Approximate values: calculated results with some random noise added.

Going by approximate r2SCAN (VASP, relaxed), the segregation energy with respect to a bulk site for the Ga-doped a-Ti0.50(Si,Ge)0.50/Si0.5Ge0.5 contact (sample 10, dopant on Ge site 3 in plane 3, with 2 Ge and 2 Si neighbors) should be about -0.28 eV.
Our approximate r2SCAN (Ansatz, unrelaxed, k points: 4) estimate of the segregation energy with respect to a bulk site for sample 3 of the contact of amorphous Ti0.33Si0.67 on silicon with Si replaced by P at plane 1, site 1 (4 Si neighbours) is -0.5 eV.
For the segregation energy with respect to a bulk site of the Se-doped a-Ti0.50(Si,Ge)0.50/Si0.5Ge0.5 interface (sample 21, dopant on Si site 2 of the film, next to 4 Ti, 2 Ge and 1 Si), approximate r2SCAN (VASP, relaxed) yields about -3.06 eV.
For the As-doped a-Ti0.50(Si,Ge)0.50/Si0.5Ge0.5 contact (sample 2, dopant on Ge site 1 in plane 2, with 2 Ge and 2 Si neighbors), the segregation energy with respect to a bulk site at the approximate HSE06+SOC level of theory is -0.65 eV.
The predicted segregation energy with respect to a bulk site for the In-on-Si substitution with 6 Ti and 2 Si neighbours in the film of the a-Ti0.50Si0.50-on-Si contact (site 4, sample 15), using approximate r2SCAN (VASP, relaxed), is about -1.22 eV.
For the segregation energy with respect to a bulk site for As for Si in plane 4 (site 1, with 4 Si as neighbours) at a contact of amorphous Ti0.50Si0.50 on Si, sample 14, the approximate r2SCAN (VASP, relaxed, k points: 4) value is about -0.3 eV.
Density functional theory with approximate HSE06+SOC puts the segregation energy with respect to a bulk site for sample 3 of the Si0.5Ge0.5/amorphous Ti0.62(Si,Ge)0.38 junction with Si replaced by Al at site 1 of plane 1 (neighbour shell of 3 Ti, 2 Ge and 1 Si) at -0.8 eV.
